Output of a DFT surrogate for real and hypothetical materials

We ran ML-r2SCAN meta-GGA on melt-quenched amorphous In0.53P0.47O1.97 (remark: a learned potential made the glass) and found that its εs is 9.7.

When melt-quenched amorphous hafnium aluminum oxynitride (Al/(Hf+Al) = 0.06, N/(N+O) = 0.64) is calculated with ML-r2SCAN meta-GGA (remark: a learned potential made the glass), the εs is 25.2.

When melt-quenched amorphous silicon yttrium oxynitride (Y/(Si+Y) = 0.06, N/(N+O) = 0.11) is calculated with ML-r2SCAN meta-GGA (remark: a learned potential made the glass), the εs is 4.88.

We ran ML-r2SCAN meta-GGA on melt-quenched amorphous Ge0.9K0.1O1.85 (remark: a learned potential made the glass) and found that its εs is 6.51.

We ran ML-r2SCAN meta-GGA on melt-quenched amorphous Se0.39Si0.28Te0.21Sb0.12 (remark: a learned potential made the glass) and found that its εs is 10.0.

When melt-quenched amorphous phosphorus aluminum oxynitride (Al/(P+Al) = 0.49, N/(N+O) = 0.11) is calculated with ML-r2SCAN meta-GGA (remark: a learned potential made the glass), the εs is 5.73.

When non-crystalline 26.8Al₂O₃–38SiO₂–14.1B₂O₃–21.1SrO (mol%) is calculated with ML-r2SCAN meta-GGA (remark: a learned potential made the glass), the εs is 6.55.

We ran ML-r2SCAN meta-GGA on melt-quenched amorphous titanium hafnium aluminum oxynitride (Hf/(Ti+Hf+Al) = 0.29, Al/(Ti+Hf+Al) = 0.28, N/(N+O) = 0.08) (remark: a learned potential made the glass) and found that its εs is 20.2.

We ran ML-r2SCAN meta-GGA on melt-quenched amorphous Hf0.6La0.35Sr0.05O1.78 (remark: a learned potential made the glass) and found that its εs is 20.8.

When melt-quenched amorphous Te0.43Ga0.41As0.16 is calculated with ML-r2SCAN meta-GGA (remark: a learned potential made the glass), the εs is 16.5.

When amorphous Hf72Zr14Ta9Si5 oxide is calculated with ML-r2SCAN meta-GGA (remark: a learned potential made the glass), the εs is 18.9.

When melt-quenched amorphous Ta0.59Ti0.23Nb0.18O2.38 is calculated with ML-r2SCAN meta-GGA (remark: a learned potential made the glass), the εs is 21.8.

When melt-quenched amorphous Ga0.53Hf0.29B0.18O1.65 is calculated with ML-r2SCAN meta-GGA (remark: a learned potential made the glass), the εs is 12.0.

We ran ML-r2SCAN meta-GGA on amorphous Si54H35N11 at 2.117 g/cm³ (remark: a learned potential made the glass) and found that its εs is 10.9.

When melt-quenched amorphous Ti0.39Hf0.29Zr0.26B0.06O1.97 is calculated with ML-r2SCAN meta-GGA (remark: a learned potential made the glass), the εs is 22.6.

We ran ML-r2SCAN meta-GGA on amorphous As80Sc20 oxide (remark: a learned potential made the glass) and found that its εs is 9.3.

We ran ML-r2SCAN meta-GGA on melt-quenched amorphous hafnium silicon oxynitride (Si/(Hf+Si) = 0.26, N/(N+O) = 0.49) (remark: a learned potential made the glass) and found that its εs is 19.4.

We ran ML-r2SCAN meta-GGA on amorphous Al45Te27Zr21Nb7 oxide (remark: a learned potential made the glass) and found that its εs is 14.5.

When amorphous Al91Co5P4 oxide is calculated with ML-r2SCAN meta-GGA (remark: a learned potential made the glass), the εs is 8.4.

When melt-quenched amorphous silicon titanium boron oxynitride (Ti/(Si+Ti+B) = 0.25, B/(Si+Ti+B) = 0.03, N/(N+O) = 0.58) is calculated with ML-r2SCAN meta-GGA (remark: a learned potential made the glass), the εs is 10.3.

When melt-quenched amorphous Ge0.86Hf0.14Ox is calculated with ML-r2SCAN meta-GGA (remark: a learned potential made the glass), the εs is 7.08.

We ran ML-r2SCAN meta-GGA on melt-quenched amorphous Ba0.43As0.3Si0.27 (remark: a learned potential made the glass) and found that its εs is 17.1.

When melt-quenched amorphous Ti0.74Ba0.2Nb0.06O1.83 is calculated with ML-r2SCAN meta-GGA (remark: a learned potential made the glass), the εs is 24.5.

We ran ML-r2SCAN meta-GGA on melt-quenched amorphous InGaZnOx (In:Ga:Zn = 77:16:7) (remark: a learned potential made the glass) and found that its εs is 15.4.